Estimated by a model fitted to DFT

## wurtzite GaN, hafnium-lithium pair (Hf_Ga–Li_Ga)
ML-estimated HSE06 results
pairing energy (energy released on pairing) for Hf_Ga⁺ + Li_Ga⁰ → (Hf_Ga-Li_Ga)⁺: 0.29 eV

## corundum (Al2O3), bromine-carbon pair (Br_O–C_Al)
surrogate HSE06 results
pairing energy (energy released on pairing) for Br_O⁺ + C_Al⁻ → (Br_O-C_Al)⁰: 1.96 eV